Estimated by a model fitted to DFT

{"formula": "alpha-Ge", "case": "pair made of a substitutional Au atom and a substitutional Ga atom (Au(Ge)–Ga(Ge))", "xc": "estimated HSE", "E_bind for Au(Ge)^0 + Ga(Ge)^- + h⁺ → (Au(Ge)-Ga(Ge))^0 (positive = bound) [eV]": 0.51}
{"formula": "AlN", "sg": "P63mc", "case": "As–vacancy pair moving on the Al sublattice, wurtzite, -3 charge state", "xc": "surrogate HSE", "migration barrier [eV]": 2.69}
{"formula": "c-Si", "case": "pair made of a substitutional Pd atom and a N interstitial defect (Pd(Si)–N(i))", "xc": "ML-HSE", "E_bind for neutral defects (positive = bound) [eV]": 1.4}
{"formula": "4H-SiC", "sg": "P63mc", "case": "pair made of a Si vacancy and a Ni interstitial defect (V(Si)–Ni(i))", "xc": "ML-estimated HSE", "E_bind for V(Si)^2- + Ni(i)^0 → (V(Si)-Ni(i))^2- (positive = bound) [eV]": 3.18}
{"formula": "LaAlO3", "sg": "R-3c", "case": "Cr migration by the interstitial mechanism, rhombohedral, charge +2", "xc": "ML-estimated r²SCAN", "migration barrier [eV]": 1.97}
{"formula": "bromellite (BeO)", "case": "pair made of a F interstitial defect and a vanadium interstitial defect", "xc": "ML-estimated HSE", "E_bind for neutral defects (positive = bound) [eV]": 6.27}
{"formula": "h-BN", "case": "pair made of a C dopant on a N site and a Ti dopant on a B site (C(N)–Ti(B))", "xc": "ML-estimated HSE", "E_bind for C(N)^- + Ti(B)^0 → (C(N)-Ti(B))^- (positive = bound) [eV]": 0.31}
{"formula": "hexagonal GaN", "case": "pair made of a Ni dopant on a Ga site and a Na interstitial defect (Ni(Ga)–Na(i))", "xc": "ML-estimated HSE", "E_bind for Ni(Ga)^0 + Na(i)^+ → (Ni(Ga)-Na(i))^+ (positive = bound) [eV]": 0.15}
{"formula": "θ-Al2O3", "case": "pair made of a Be dopant on an Al site and a N dopant on an O site (Be(Al)–N(O))", "xc": "ML-estimated HSE", "E_bind for Be(Al)^- + N(O)^0 → (Be(Al)-N(O))^- (positive = bound) [eV]": 0.09}
{"formula": "monoclinic Ga2O3", "case": "pair made of a Cu dopant on a Ga site and a F dopant on an O site (Cu(Ga)–F(O))", "xc": "ML-predicted HSE", "E_bind for neutral defects (positive = bound) [eV]": 3.51}
{"formula": "InGaZnO4", "sg": "P2/m", "case": "pair made of a F dopant on an O site and a Re dopant on an In site (F(O)–Re(In)), compositionally ordered alloy", "xc": "ML-estimated HSE", "E_bind for F(O)^+ + Re(In)^2+ → (F(O)-Re(In))^3+ (positive = bound) [eV]": -0.72}
{"formula": "CaF2", "sg": "Fm-3m", "case": "pair made of a Mg dopant on a Ca site and a Mn dopant on a Ca site (Mg(Ca)–Mn(Ca))", "xc": "ML-HSE", "E_bind for neutral defects (positive = bound) [eV]": 0.14}
{"formula": "α-quartz SiO2", "sg": "P3221", "case": "pair made of a Hf dopant on a Si site and a N interstitial defect (Hf(Si)–N(i))", "xc": "ML-HSE", "remark": "shallow levels aren't counted", "(2+/+) level relative to the valence band maximum [eV]": 0.78}
{"formula": "tetragonal SrTiO3", "sg": "I4/mcm", "case": "pair made of a Mg dopant on a Sr site and a Sn dopant on a Sr site (Mg(Sr)–Sn(Sr))", "xc": "ML-HSE", "remark": "shallow levels aren't counted", "(2+/0) level relative to the valence band maximum [eV]": 2.64}
{"formula": "cubic Y2O3", "sg": "Ia-3", "case": "pair made of a C dopant on an Y site and a W dopant on an Y site (C(Y)–W(Y))", "xc": "ML-estimated HSE", "E_bind for neutral defects (positive = bound) [eV]": 2.61}
{"formula": "β-Si3N4", "sg": "P63/m", "case": "pair made of a Hf dopant on a Si site and a Na interstitial defect (Hf(Si)–Na(i))", "xc": "ML-HSE", "E_bind for neutral defects (positive = bound) [eV]": 1.51}